Rough figures, taken from calculations and perturbed at random

1. gallium nitride (GaN), gallium-vacancy-assisted migration of gallium-site magnesium, 4- charge state: approximate HSE06 (remark: The guest and the vacancy have formal charges of one sign, so they may repel, and be kept together only by the definition) E_m in the (0 0 1) plane 2.42 eV
2. α-quartz germanium dioxide, oxygen-vacancy-assisted migration of oxygen-site sulfur, neutral charge state: approximate r2SCAN (remark: The program warned of excitonic_instability at the lowest form or on the highest hop, so an electronic state may not be the lowest; At the highest saddle the closed shell isn't the lowest electronic state) E_mig along [0 0 1] 3.11 eV
3. GaP in F-43m, Au migration by the interstitial mechanism, zinc-blende, charge +1: approximate r2SCAN 3D migration barrier 0.15 eV
4. fluorite-type cobalt disilicide, cobalt-vacancy-assisted migration of cobalt-site rhenium: approximate r2SCAN 3D migration barrier 2.39 eV
5. CaF2 in Fm-3m, Mg migration by the interstitial mechanism, fluorite-type, charge +2: approximate HSE06 3D migration barrier 1.87 eV
6. α-quartz silica, migration of the silver interstitial, neutral charge state, unpaired electrons: 1: approximate r2SCAN (remark: The lowest form's or the saddle's largest moves, in the smaller cell and then in HSE06, add up to over 0.8 Å, so HSE06's value is less sure) E_mig along [0 0 1] 0 eV
7. β-gallium oxide, gallium-vacancy-assisted migration of gallium-site calcium, 4- charge state: approximate r2SCAN (remark: The guest and the vacancy have formal charges of one sign, so they may repel, and be kept together only by the definition; In r2SCAN a form with the empty site further from the guest, or the host further rearranged, lies up to 0.5 eV below the lowest compact form; The r2SCAN search in 90 sites also met a path whose top is at only about 1.8 eV) E_mig along [0 1 0] 1.95 eV
8. silver (Ag), migration of the oxygen interstitial: approximate r2SCAN 3D migration barrier 0.25 eV
9. zinc telluride (ZnTe), migration of the tantalum interstitial, 1+ charge state, unpaired electrons: 2: approximate r2SCAN (remark: The search reached its limit of time before it had tried every likely hop, so a lower path is likelier than usual) 3D migration barrier 1.06 eV
10. rhombohedral yttrium oxyfluoride, migration of the nitrogen interstitial, 3- charge state: approximate r2SCAN (remark: In r2SCAN a form with the displaced host atom further from the guest, or the host further rearranged, lies up to 0.5 eV below the lowest compact form; In r2SCAN the search met a form with two or more host atoms on other elements' sites, 1.3 eV under the path's top) E_m in the (0 0 1) plane 1.88 eV
11. TiO2 in I41/amd, N migration by the vacancy mechanism, anatase, on O's site, paired with a vacancy of O, charge +1: approximate r2SCAN (remark: The lowest form's or the saddle's largest moves, in the smaller cell and then in HSE06, add up to over 0.8 Å, so HSE06's value is less sure) E_mig along [0 1 0] 1.65 eV
12. zinc-blende boron nitride, boron-vacancy-assisted migration of boron-site iron, 3- charge state, unpaired electrons: 1: approximate r2SCAN 3D migration barrier 4.62 eV
13. diamond-cubic carbon, carbon-vacancy-assisted migration of carbon-site boron, 1- charge state, unpaired electrons: 2: approximate HSE06 3D migration barrier 3.39 eV
14. monoclinic zirconia, migration of the sodium interstitial, 1+ charge state: approximate r2SCAN E_m in the (-1 0 2) plane 2.58 eV
15. 4H-silicon carbide, silicon-vacancy-assisted migration of silicon-site aluminum, 1- charge state, unpaired electrons: 2: approximate r2SCAN E_m in the (0 0 1) plane 4.56 eV
16. zircon-type hafnium silicate, migration of the bromine interstitial, 1- charge state: approximate r2SCAN (remark: In r2SCAN a form with the displaced host atom further from the guest, or the host further rearranged, lies up to 1.1 eV below the lowest compact form) E_mig along [0 0 1] 0.19 eV